Machine-learning estimates, not calculations

{"formula": "SrGa4(112) (I4/mmm)/thorium oxysulfide (001) (P4/nmm) interface", "xc": "surrogate r2SCAN+rVV10", "remark": "this method failed a lab check: work of separation", "interfacial work of separation [J m⁻²]": 0.68}
{"formula": "Ta3Al2C(110) (P4_132)/magnesium ditelluride (110) (Pa-3) interface", "xc": "surrogate r2SCAN+rVV10", "remark": "this method failed a lab check: work of separation", "interfacial work of separation [J m⁻²]": 2.35}
{"formula": "V3S(110) (I-42m)/titanium ditelluride (0001) (P-3m1) interface", "xc": "surrogate r2SCAN+rVV10", "interfacial work of separation [J m⁻²]": 1.32}
{"formula": "zinc(0001) (P6_3/mmc)/NbBO4(110) (I4_1/amd) interface", "xc": "surrogate r2SCAN+rVV10", "remark": "this method failed a lab check: work of separation", "interfacial work of separation [J m⁻²]": 0.55}
{"formula": "Fm-3m CsF(110) on Pm-3m SrZrO3(100)", "xc": "surrogate r2SCAN+rVV10", "interfacial work of separation [J m⁻²]": 1.19}
{"formula": "Ca3Ti2O7(100) (Cmc2_1)/lithium fluoride (100) (Fm-3m) interface", "xc": "surrogate r2SCAN+rVV10", "interfacial work of separation [J m⁻²]": 0.69}
{"formula": "indium(001) (I4/mmm)/NdGa2(10-12) (P6/mmm) interface", "xc": "surrogate r2SCAN+rVV10", "interfacial work of separation [J m⁻²]": 1.72}
{"formula": "Fm-3m Pt(110) on P-6m2 ZrTe(10-11)", "xc": "surrogate r2SCAN+rVV10", "interfacial work of separation [J m⁻²]": 4.47}
{"formula": "cadmium diphosphide (100) (Pna2_1)/indium phosphate (011) (Cmcm) interface", "xc": "surrogate r2SCAN+rVV10", "interfacial work of separation [J m⁻²]": 0.82}
{"formula": "Ti2AlN(0001) (P6_3/mmc)/yttrium diboride (10-11) (P6/mmm) interface", "xc": "surrogate r2SCAN+rVV10", "interfacial work of separation [J m⁻²]": 3.45}
{"formula": "Hf5Si3(0001) (P6_3/mcm)/strontium fluoride (111) (Fm-3m) interface", "xc": "surrogate r2SCAN+rVV10", "remark": "this method failed a lab check: work of separation", "interfacial work of separation [J m⁻²]": 1.02}
{"formula": "P63/mmc Sr(10-11) on P63/mmc Mg(0001)", "xc": "surrogate r2SCAN+rVV10", "interfacial work of separation [J m⁻²]": 1.05}
{"formula": "trititanium aluminide (10-10) (P6_3/mmc)/vanadium monoboride (010) (Cmcm) interface", "xc": "surrogate r2SCAN+rVV10", "interfacial work of separation [J m⁻²]": 5.09}
{"formula": "trivanadium silicide (100) (Pm-3n)/LuPd(110) (Pm-3m) interface", "xc": "surrogate r2SCAN+rVV10", "interfacial work of separation [J m⁻²]": 3.14}
{"formula": "tungsten(100) (Pm-3n)/Mn2Au(001) (I4/mmm) interface", "xc": "surrogate r2SCAN+rVV10", "interfacial work of separation [J m⁻²]": 4.63}
{"formula": "calcium(001)–Zr-terminated 211 MAX-type zirconium tin carbide (0001) interface", "xc": "surrogate r2SCAN+rVV10", "remark": "this method has passed no lab check, and failed one on pairs that react", "interfacial work of separation [J m⁻²]": 1.83}
{"formula": "platinum(100) (Fm-3m)/MgSe2(100) (Pa-3) interface", "xc": "surrogate r2SCAN+rVV10", "remark": "this method failed a lab check: work of separation", "interfacial work of separation [J m⁻²]": 2.17}
{"formula": "LiZn(111) (Fd-3m)/Bi4Se3(0001) (R-3m) interface", "xc": "surrogate r2SCAN+rVV10", "interfacial work of separation [J m⁻²]": 1.02}
{"formula": "HfSiS(001) (P4/nmm)/indium nitride (10-10) (P6_3mc) interface", "xc": "surrogate r2SCAN+rVV10", "remark": "this method failed a lab check: work of separation", "interfacial work of separation [J m⁻²]": 0.73}
{"formula": "nickel(100) (Fm-3m)/boron(01-12) (R-3m) interface", "xc": "surrogate r2SCAN+rVV10", "remark": "this method failed a lab check: work of separation", "interfacial work of separation [J m⁻²]": 4.86}
{"formula": "dimolybdenum nitride (001) (I4_1/amd)/cuprous ferrite (01-12) (R-3m) interface", "xc": "surrogate r2SCAN+rVV10", "remark": "this method failed a lab check: work of separation", "interfacial work of separation [J m⁻²]": 2.45}
{"formula": "lead(110) (Fm-3m)/ScNiSb(110) (F-43m) interface", "xc": "surrogate r2SCAN+rVV10", "remark": "this method failed a lab check: work of separation", "interfacial work of separation [J m⁻²]": 1.37}
{"formula": "titanium(0001) (P6_3/mmc)/silicon ditelluride (10-10) (P-3m1) interface", "xc": "surrogate r2SCAN+rVV10", "interfacial work of separation [J m⁻²]": 2.87}
{"formula": "barium chloride (100) (Pnma)/cobalt(II) fluoride (100) (P4_2/mnm) interface", "xc": "surrogate r2SCAN+rVV10", "interfacial work of separation [J m⁻²]": 0.77}